ML estimates for known or invented materials

At the ML-r²SCAN+rVV10 level, the Sr4P2O(110)/Fe2B(001) interface shows a shortest film–substrate distance of 2.24 Å.
At the ML-r²SCAN+rVV10 level, F-43m NbFeSb(110) on I-42d AgInTe2(110), fit 2 shows a shortest film–substrate distance of 2.56 Å.
At the ML-r²SCAN+rVV10 level, the Cu(100)/Tc(0001) interface shows a shortest film–substrate distance of 2.51 Å.
According to ML-r²SCAN+rVV10, the TiC(100)/SiGe(110) interface has a shortest film–substrate distance of 1.86 Å.
According to ML-r²SCAN+rVV10, P-4m2 CdZnTe2(100) [zincblende (110)] on Fd-3m Si(100) has a shortest film–substrate distance of 2.42 Å.
According to ML-r²SCAN+rVV10, the TiW(100) [bcc (100)]/Ca2GeO4(101) interface has a shortest film–substrate distance of 1.97 Å.
At the ML-r²SCAN+rVV10 level, the KF(100)/Ca3SnO(100) interface shows a shortest film–substrate distance of 2.25 Å.
At the ML-r²SCAN+rVV10 level, the AgBr(110)/YNiSb(110) interface shows a shortest film–substrate distance of 2.56 Å.